glassy hafnium lanthanum strontium oxide (Hf₀.₅₉La₀.₃₁Sr₀.₁O₁.₇₄₅); ML-r2SCAN with HSE06's shift (remark: a learned potential made the glass; this method failed a lab check); predicted band gap energy by the Tauc method 5.47 eV
glassy Sn-In-W-O (cation ratio Sn:In:W = 86:10:4); ML-r2SCAN with HSE06's shift (remark: a learned potential made the glass; this method failed a lab check); predicted band gap energy by the Tauc method 2.43 eV
amorphous Sc75Nb20W5 oxide; ML-r2SCAN with HSE06's shift (remark: a learned potential made the glass; this method failed a lab check); predicted band gap energy by the Tauc method 4.41 eV
glassy titanium yttrium zirconium oxide (Ti₀.₆₁Y₀.₂Zr₀.₁₉O₁.₉); ML-r2SCAN with HSE06's shift (remark: a learned potential made the glass; this method failed a lab check); predicted band gap energy by the Tauc method 4.22 eV
amorphous La oxynitride with 95% N; ML-r2SCAN with HSE06's shift (remark: a learned potential made the glass; this method failed a lab check); predicted band gap energy by the Tauc method 2.49 eV
glassy S-Ge-Sb (31 at.% Ge and 24 at.% Sb, balance S); ML-r2SCAN with HSE06's shift (remark: a learned potential made the glass; this method failed a lab check); predicted band gap energy by the Tauc method 0.80 eV
amorphous As44Ge9Sb7Se40; ML-r2SCAN with HSE06's shift (remark: a learned potential made the glass; this method failed a lab check); predicted band gap energy by the Tauc method 1.21 eV
amorphous Si55Sr24P21 oxide; ML-r2SCAN with HSE06's shift (remark: a learned potential made the glass; this method failed a lab check); predicted band gap energy by the Tauc method 6.92 eV
glassy silicon calcium aluminum oxide (Si₀.₆₉Ca₀.₁₆Al₀.₁₅O₁.₇₆₅); ML-r2SCAN with HSE06's shift (remark: a learned potential made the glass; this method failed a lab check); predicted band gap energy by the Tauc method 6.86 eV
amorphous Mo80Ta20 oxide; ML-r2SCAN with HSE06's shift (remark: a learned potential made the glass; this method failed a lab check); predicted band gap energy by the Tauc method 3.94 eV
glassy S-Ge-In-Te (25 at.% Ge, 17 at.% In and 13 at.% Te, balance S); ML-r2SCAN with HSE06's shift (remark: a learned potential made the glass; this method failed a lab check); predicted band gap energy by the Tauc method 1.09 eV
amorphous W77Y19Ba4 oxide; ML-r2SCAN with HSE06's shift (remark: a learned potential made the glass; this method failed a lab check); predicted band gap energy by the Tauc method 4.25 eV
glassy Se-Sb-Ge-S (23 at.% Sb, 5 at.% Ge and 4 at.% S, balance Se); ML-r2SCAN with HSE06's shift (remark: a learned potential made the glass; this method failed a lab check); predicted band gap energy by the Tauc method 1.31 eV
glassy Te-S-Ge-Se (24 at.% S, 23 at.% Ge and 17 at.% Se, balance Te); ML-r2SCAN with HSE06's shift (remark: a learned potential made the glass; this method failed a lab check); predicted band gap energy by the Tauc method 1.05 eV
glassy niobium hafnium titanium zirconium oxide (Nb₀.₅₈Hf₀.₂₁Ti₀.₁₂Zr₀.₀₉O₂.₂₉); ML-r2SCAN with HSE06's shift (remark: a learned potential made the glass; this method failed a lab check); predicted band gap energy by the Tauc method 4.21 eV
glassy tungsten titanium oxide (W₀.₆₁Ti₀.₃₉O₂.₆₁); ML-r2SCAN with HSE06's shift (remark: a learned potential made the glass; this method failed a lab check); predicted band gap energy by the Tauc method 4.03 eV